We used a machine-learned model to estimate what the named method would give for every value below; these are not calculations or measurements. Some random noise has been added.

Here the interfacial work of separation for Ir (111) on corundum-structured Al2O3 (01-12) with 0.87 ML of oxygen trapped beneath the film (remark: not checked against measurements) is given by ML-estimated DFT-r2SCAN as 0.5 J/m².
Within the ML-estimated r²SCAN+rVV10 approximation, the film-substrate work of separation (including relaxation, with the impurity remaining on the surface where it is more stable) for Cd (0001) deposited over chlorine at 0.45 monolayer coverage on B-terminated ScB2 (11-21) (remark: this method has passed no lab check, and failed one on pairs that react) takes the value 0.51 J/m².
ML-estimated DFT-HSE06 predicts the binding energy (positive if they attract) (between neutral defects) for the N-Mn pair (N_C–Mn_i) in 4H-silicon carbide to be 1.37 eV.
Question: For substitutional aluminum at an interface site in the TiPt3 (relaxed from COD 1539263)/Si (100) stack (remark: an idealized interface), what is the dopant segregation energy (positive if the dopant prefers the semiconductor interior to every interface site) in ML-estimated DFT-r2SCAN? Answer: about -1.0 eV.
For an interface holding 7.4 atoms/nm² of silicon between NiAl (110) and ThO2 (111) (remark: this method failed a lab check: a work of adhesion's change between two substrates), the work of adhesion (energy per area to part the interface into relaxed surfaces, leaving the impurity where the energy is lower) at the ML-estimated r²SCAN+rVV10 level of theory is 1.0 J/m².
Question: For the complex formed when one iron atom in an interstitial position joins a dopant-vacancy complex of composition P3V in diamond-cubic Ge (Fd-3m, no. 227) (remark: all defects neutral), what is the binding energy of the added interstitial in ML-estimated DFT-HSE06? Answer: 3.4 eV.
System: Mg on Ge's site next to Pd on Ge's site in diamond-cubic Ge (Fd-3m); functional: ML-estimated DFT-HSE06; binding energy Eb (positive = bound) for neutral defects: about 1.1 eV.
Going by ML-estimated DFT-r2SCAN, the dopant segregation energy for an interface between Nb (bcc) and SiGe (100) containing substitutional indium (remark: an idealized interface) should be -1.3 eV.
ML-estimated DFT-r2SCAN | a single carbon interstitial at the interface between YGe and Si (111) (remark: an idealized interface) | dopant segregation energy (positive if the dopant prefers the semiconductor interior to every interface site) | -2.4 eV
Q: What is the ML-estimated DFT-HSE06 complex binding energy (neutral defects, > 0 is attractive) for the Ni_i–Ga_W complex in 2H-tungsten disulphide (P63/mmc, No. 194)? A: about 1.6 eV.
The short answer is that the ML-estimated r²SCAN+rVV10 work of separation (relaxed separated slabs minus the joined interface, per unit area, with the impurity on its preferred side) for Ta (110) in contact with MoSi-terminated Mo3Si (001) across an interface containing sulfur at 1/3 monolayer coverage (remark: this method has passed no lab check, and failed one on pairs that react) is 2.6 J/m².
This section concerns carbon on the Si sublattice at the boundary between Si (111) and a film of RhSn2 (remark: an idealized interface), whose solute segregation energy (energy with the dopant at its preferred interface site less that with it in the semiconductor) in ML-estimated DFT-r2SCAN is -0.33 eV.
The ML-estimated DFT-r2SCAN prediction for the segregation energy (energy change on moving the dopant from inside the semiconductor to its most stable interface site) of antimony at a site normally held by Ge at the Ru/Ge (100) interface (remark: an idealized interface) is -1.2 eV.
For a system consisting of Nb on Si's site next to Y on Ge's site in zinc-blende SiGe (F-43m, an ordered alloy), the ML-estimated DFT-HSE06 binding energy of the complex (neutral defects, isolated defects minus complex) is about 3.7 eV.
For the neutral complex binding energy for the 1NN complex of the carbon-on-S substitution with an extra nickel atom on the monolayer in 1L-MoS2, the ML-estimated DFT-HSE06 value is 2.38 eV.
The ML-estimated DFT-r2SCAN impurity-modified work of separation for the interface between Ru (0001) and YF3 (001) containing boron at 4.6 atoms per nm² (remark: not checked against measurements) is about 0.8 J/m².
Our ML-estimated DFT-r2SCAN estimate of the relaxed adhesion energy (work per area to split the interface, minimized over which surface keeps the impurity) for Al (111) on B-terminated HfB2 (0001) with sulfur impurities at 8.4e14 cm⁻² trapped beneath the film (remark: not checked against measurements) is 1.04 J/m².
ML-estimated DFT-HSE06 predicts the defect-pair binding energy for an extra zinc atom on the monolayer taken up by a single S vacancy in 1L-MoS2 (remark: all defects neutral) to be about 2.6 eV.
